compound, space group, case, theory, remark, result
TbErAg2Se4, Cmm2, Mn on Tb's site, ML-HSE06 hybrid DFT, further charges may be stable; 4f levels left out, (0/-1) defect level above the top of the valence band 0.0 eV
"AgSbO3/BaxSr1−xTiO3 (x = 0.5) heterojunction, pseudomorphic on Ca0.5Pb0.5Sn0.5Ti0.5O3(001)", -, -, an ML model of a dielectric-dependent hybrid+SOC, this method failed a lab check, VBO (first layer relative to the second layer) 0.2 eV
amorphous Si67Y23Ta10 oxide, -, -, an ML model of a learned potential, -, specific mass 3.4 g/cm³
"Ge/Hg0.0625Zn0.9375S0.4375Se0.375Te0.1875 heterojunction, pseudomorphic on GaAs(001)", -, -, ML-HSE06+SOC, this method failed a lab check, CBO (second layer relative to the first layer) 0.1 eV
HfB2, P6/mmm, "boron vacancy hopping, path: the easiest", ML-r2SCAN on a learned potential's paths, -, migration energy 2.0 eV
C4H4N4O2Zn, P21/c, -, ML-r2SCAN+rVV10, -, m_h 9 m₀
GaTeS, Cmcm, (001) surface, ML-r2SCAN+rVV10, -, surface energy per unit area 0.2 J/m²
Sb2Mo3O12, Cmm2, (010) facet, ML-r2SCAN meta-GGA, -, energy of adsorption of CO (r²SCAN meta-GGA) -0.5 eV
TiO2(112) [I4_1/amd] deposited on monoclinic BiScO3(010), -, -, ML-r2SCAN+rVV10, this method failed a lab check, work of separation 1.8 J/m²
Be12Hg3InNTe15, R3m, -, ML-HSE06 hybrid DFT, -, E_form -0.4 eV/atom
fcc Pt(111) deposited on cubic TaN(100), -, -, ML-r2SCAN+rVV10, this method failed a lab check, work of separation 4.0 J/m²
Ga4AlGe3, R3, (02-21) surface, ML-r2SCAN meta-GGA, -, surface energy per unit area 0.7 J/m²
Ba2AgReO6, I4/m, -, ML-r2SCAN meta-GGA, -, m_h 1.6 m₀
a-In17Ge21Se62, -, -, ML-r2SCAN+rVV10, a learned potential made the glass, E-modulus 24 GPa
ErSc3Fe4Ge4Pt3, Pccm, -, ML-r2SCAN meta-GGA, 4f levels left out, predicted band-gap energy 0.0 eV
"Ca0.5Pb0.5Zr0.75Ti0.25O3/BaxPb1−xSnO3 (x = 0.5) heterojunction, pseudomorphic on SrTiO3(001)", -, -, an ML model of a dielectric-dependent hybrid+SOC, this method failed a lab check, CBO (second layer relative to the first layer) -1.2 eV
MnAl9Si2, P-3m1, (11-20) facet, ML-r2SCAN meta-GGA, -, vacuum work function 4.2 eV
La2Rh3InGe4, P-4m2, (001) facet, ML-RPBE, -, E_ad of C using RPBE 2.9 eV
glaserite-type K3LuV2O8, -, oxygen vacancy, ML-HSE06 hybrid DFT, further charges may be stable, (+1/0) defect level above the top of the valence band 4.1 eV
KCu2O3, P6_3/mmc, -, ML-r2SCAN meta-GGA, -, E_form -0.9 eV/atom
amorphous 72.6ZrO2·20.4Ta2O5·7Y2O3, -, -, ML-r2SCAN+rVV10, a learned potential made the glass, gravimetric density 6.4 g/cm³
C16H48Si8, P-1, -, ML-r2SCAN+rVV10, -, bulk elastic modulus 9 GPa
Ba3Ca2Au4, C2/m, (001) facet, ML-r2SCAN meta-GGA, -, vacuum work function 2.5 eV
MgAs2O6, P-31m, -, ML-r2SCAN meta-GGA, -, modulus of rigidity (G) 92 GPa